Estimated by a model fitted to DFT

According to ML-predicted r²SCAN+rVV10, Pm-3m ZrRu(110) on C2/m Lu2Si2O7(110) (remark: this method failed a lab check: work of separation) has a work of separation per unit area of 1.39 J m⁻².

According to ML-predicted r²SCAN+rVV10, Fm-3m ScSb(100) on Pm-3m YMg(110) has a work of separation per unit area of 1.63 J m⁻².

According to ML-predicted r²SCAN+rVV10, ZrB12 (111) [Fm-3m] on top of La10Si8O3 (10-10) [P6/mmm] has a work of separation per unit area of 3.31 J m⁻².

At the ML-predicted r²SCAN+rVV10 level, NiAl (110) on a rutile-type TiO2 (110) substrate (remark: this method failed a lab check: a work of adhesion's change between two substrates) shows an interface separation energy of 1.32 J m⁻².

According to ML-predicted r²SCAN+rVV10, Fm-3m ThN(100) on Fm-3m InTe(111) has a work of separation per unit area of 1.71 J m⁻².

At the ML-predicted r²SCAN+rVV10 level, Ag (100) [Fm-3m] on top of Zr3Al3C5 (0001) [P63/mmc] shows a work of separation per unit area of 2.39 J m⁻².

According to ML-predicted r²SCAN+rVV10, AgGaS2 (101) [I-42d] on top of InGaN2 (100) [Pmc21] [wurtzite (11-20)] has a work of separation per unit area of 1.17 J m⁻².

At the ML-predicted r²SCAN+rVV10 level, Cu (111) on a Ta3N5 (110) substrate (remark: this method failed its lab check) shows an interface separation energy of 1.54 J m⁻².